Properties predicted by machine learning for possibly hypothetical materials (not first-principles results):

Within ML-r2SCAN+rVV10, Cd(0001)/V-terminated V₂AlC(0001) (remark: this method failed a lab check) is found to have a work of interfacial separation per unit area of 2.90 J m⁻².